Neural-network predictions (not simulated directly).

rhombohedral Lu2CoRu3 (R-3m) by ML-r²SCAN -> bulk modulus 174 GPa
monoclinic Ba21OSe6S8Cl12 (Cm) by ML-r²SCAN -> bulk modulus 33.3 GPa
triclinic BeAlSiO3P (P-1) by ML-r²SCAN -> bulk modulus 133 GPa
orthorhombic Mg2ZnAg3Ir4Pt2 (Pmn21) by ML-r²SCAN -> bulk modulus 182 GPa
cubic Mo2MnRu3Al2 (Pn-3m) by ML-r²SCAN -> bulk modulus 226 GPa
cubic Hf6NbSn (Pm-3) by ML-r²SCAN -> bulk modulus 115 GPa
Y4PtAsS2 (P2/m) by ML-r²SCAN -> bulk modulus 84 GPa
tetragonal RhIrCr2 (P4/mmm) by ML-r²SCAN -> bulk modulus 211 GPa
Mo2SiN4 (Fd-3m) by ML-r²SCAN -> bulk modulus 313 GPa
KSn2As4 (Ibam) by ML-r2SCAN+rVV10 -> bulk modulus 24.8 GPa
triclinic Lu4Co3SrO12 (P-1) by ML-r2SCAN+U -> bulk modulus 187 GPa
monoclinic Ge2TeS6 (C2) by ML-r2SCAN+rVV10 -> bulk modulus 20.6 GPa